Formula; Symmetry; Case; Functional; Heat capacity weighted anharmonic linewidth percent of frequency
In2(GeN2)3; R-3c; at 300 K; ML-r²SCAN; 1.00